Machine-learning estimates, not calculations

ML-r²SCAN predicts that Cr diffusing interstitially in corundum Al2O3 (R-3c) (+2 charge state) has a migration barrier of 3.93 eV.

surrogate HSE gives the complex formed by an interstitial N atom and an interstitial Ni atom in monoclinic HfO2 a binding energy Eb ((N_i–Ni_i)′′′ from N_i′′′ + Ni_i^×, positive = bound) of 0.75 eV.

ML-predicted HSE predicts that As on Ge's site next to Ca on Ge's site in rutile GeO2 (P42/mnm) has a binding energy Eb ((As_Ge–Ca_Ge)^• from As_Ge^• + Ca_Ge^×, positive = bound) of 0.53 eV.

estimated HSE predicts that the complex formed by F at the O position and Sn at the Zr position in monoclinic ZrO2 has a binding energy Eb ((F_O–Sn_Zr)^• from F_O^• + Sn_Zr^×, positive = bound) of 0.08 eV.

ML-HSE gives the complex formed by As at the Si position and an interstitial Na atom in 4H-SiC (P63mc) (remark: shallow levels aren't counted) a transition level (0/+2) above Ev of 2.74 eV.

ML-predicted HSE gives the complex formed by Cu at the Mo position and Si at the Mo position in 2H-MoS2 (P63/mmc) a binding energy Eb (EF at midgap, positive = bound) of 0.46 eV.

ML-estimated HSE predicts that interstitial C next to interstitial vanadium (V, which isn't a vacancy) in diamond cubic Si (Fd-3m) (remark: shallow levels aren't counted) has an acceptor level (-1/0) above Ev of 1.06 eV.

ML-estimated HSE predicts that the complex formed by Mg at the Ti position and an interstitial C atom in rutile (TiO2) (remark: shallow levels aren't counted) has a transition level (0/+2) above Ev of 2.35 eV.

ML-predicted r²SCAN predicts that Cd migration by the interstitial mechanism in La2O3 (P-3m1) (hexagonal, charge 0) has a migration barrier of 0.78 eV.

ML-HSE gives Cu on Zn's site next to Te on O's site in wurtzite ZnO (P63mc) a binding energy Eb ((Cu_Zn–Te_O)^• from Cu_Zn^× + Te_O^•, positive = bound) of 0.95 eV.

surrogate HSE gives the complex formed by F at the Si position and an interstitial Be atom in zinc-blende SiGe (an ordered alloy) a binding energy Eb ((F_Si–Be_i)^• from F_Si^• + Be_i^×, positive = bound) of 1.65 eV.

estimated HSE gives As on Ga's site next to Na on Ga's site in zinc-blende GaAs (F-43m) a binding energy Eb ((As_Ga–Na_Ga)^× from As_Ga^•• + Na_Ga′′, positive = bound) of 1.31 eV.